Surrogate-model predictions for real and hypothetical materials

crystal & space group & theory & incompressibility [GPa] \\
\hline
tetragonal RbLiTe & P4/nmm & ML-r²SCAN+rVV10 & 20 \\
cubic Ti2Re & Fd-3m & ML-DFT-r2SCAN & 189 \\
monoclinic Cr6C2O2N & C2/m & ML-DFT-r2SCAN & 168 \\
orthorhombic Ba3LaSm2Fe15W2O28 & P2_12_12_1 & ML-r²SCAN+U & 130 \\
cubic CaScCo2 & Fm-3m & ML-DFT-PBEsol & 82 \\
monoclinic TlCuTc2O8 & C2/m & ML-DFT-r2SCAN & 23 \\
Ni11HgGe2Te5 & Cmc21 & ML-r²SCAN+D4 & 83 \\
orthorhombic Ca2YPdPt2Sn3 & Amm2 & ML-DFT-r2SCAN & 92 \\
TiAlSnAu2 & P1 & ML-DFT-r2SCAN & 114 \\
Cu2CoGeS4 & I-42m & ML-DFT-r2SCAN & 84 \\
monoclinic Sc2Ta6GaCoRu5 & Cm & ML-DFT-r2SCAN & 209 \\
orthorhombic Ra5Sc6O14 & Cmc2_1 & ML-DFT-r2SCAN & 82 \\
rhombohedral Li2SrCd2Ge2 & R-3m & ML-DFT-r2SCAN & 45 \\
tetragonal Ba2RhIrGe2 & P-4m2 & ML-r²SCAN+rVV10 & 32 \\
monoclinic Mg4Mn9O13 & P2_1 & ML-r²SCAN+U & 144 \\
orthorhombic Sc2Ba3 & Fdd2 & ML-DFT-r2SCAN & 15 \\
monoclinic Y6NdSe5 & C2/m & ML-DFT-r2SCAN & 76 \\
rhombohedral SrSn(BO3)2 & R-3 & ML-r²SCAN+rVV10 & 122 \\
Na2MgAl3InAgAu8 & P-4m2 & ML-DFT-r2SCAN & 89 \\
HfTa6Mo5 & P4/mmm & ML-DFT-r2SCAN & 215 \\
hexagonal Ni5Si & P-62m & ML-DFT-r2SCAN & 226 \\
rhombohedral LiBa3SbO6 & R-3c & ML-DFT-r2SCAN & 86 \\
monoclinic Ti3WN6 & C2/c & ML-DFT-r2SCAN & 219 \\
tetragonal IrBe4 & I4/m & ML-DFT-r2SCAN & 182 \\